Surrogate-model predictions

Compound, Method, Remark, Work of separation [J/m²]
RbI(100) (Fm3̄m)/HfO₂(101̄) (P2₁/c) interface, ML-estimated r2SCAN+rVV10, -, 0.49
NiSi₂(111) (Fm3̄m)/Sn(110) (I4₁/amd) interface, ML-estimated r2SCAN+rVV10, -, 1.42
YAg(110) (Pm3̄m)/TaB(010) (Cmcm) interface, ML-estimated r2SCAN+rVV10, -, 3.37
R-3m B(10-11) on P4mm PbTiO3(100), ML-estimated r2SCAN+rVV10, -, 2.36
film of Ti(0001) on TiSi(110), ML-estimated r2SCAN+rVV10, "this method has passed no lab check, and failed one on pairs that react", 3.85
I4/mmm Y2BiO2(001) on P21/m HfTe3(001), ML-estimated r2SCAN+rVV10, -, 2.16
Pd(100) (Fm3̄m)/CoSi(100) (P2₁3) interface, ML-estimated r2SCAN+rVV10, -, 3.97
P63/mcm Hf5Al3N(10-10) on R-3m SrCN2(01-12), ML-estimated r2SCAN+rVV10, this method failed a lab check: work of separation, 0.91
C2/c Pd5B2(201) on R-3m Bi3Se4(0001), ML-estimated r2SCAN+rVV10, -, 1.49
Ge(111) (Fd3̄m)/CrGeTe₃(0001) (R3̄) interface, ML-estimated r2SCAN+rVV10, -, 0.56
Fm-3m YP(100) on Pnnm FeP2(101), ML-estimated r2SCAN+rVV10, this method failed a lab check: work of separation, 1.89
MnIr(112) (P4/mmm)/MoSi₂(001) (I4/mmm) interface, ML-estimated r2SCAN+rVV10, -, 3.95
GdTaO₄(001) (P2/c)/ZnO(101̄0) (P6₃mc) interface, ML-estimated r2SCAN+rVV10, -, 1.59
Ni₃Si(110) (Pm3̄m)/Pt₂Si(101) (I4/mmm) interface, ML-estimated r2SCAN+rVV10, -, 4.17
Co₂MnSi(110) (Fm3̄m)/Pd₇Se₄(100) (P2₁2₁2) interface, ML-estimated r2SCAN+rVV10, -, 2.79
Fm-3m PrH2(111) on Im-3m Fe(110), ML-estimated r2SCAN+rVV10, -, 2.75
Al(110) (Fm3̄m)/CrO₂(101) (P4₂/mnm) interface, ML-estimated r2SCAN+rVV10, -, 2.61
NiSi₂(110) (Fm3̄m)/ZrRh₃(100) (Pm3̄m) interface, ML-estimated r2SCAN+rVV10, -, 4.46
NdZn(110) (Pm3̄m)/Au(110) (Fm3̄m) interface, ML-estimated r2SCAN+rVV10, -, 3.02
P21/c Co2Al9(001) on I4/mmm Sr2ZnN2(001), ML-estimated r2SCAN+rVV10, this method failed a lab check: work of separation, 1.93
I41/amd Mo2N(100) on P-3m1 TiTe2(0001), ML-estimated r2SCAN+rVV10, -, 1.13
P63/mcm Sc5Si3(0001) on P-3m1 SrZn2P2(0001), ML-estimated r2SCAN+rVV10, this method failed a lab check: work of separation, 1.98
IrGe₄(101̄1) (P3₁21)/BiCuS₂(001) (Pnma) interface, ML-estimated r2SCAN+rVV10, this method failed a lab check: work of separation, 0.64
MgGeN₂(010) (Pna2₁)/CaSnO₃(100) (Pnma) interface, ML-estimated r2SCAN+rVV10, -, 1.69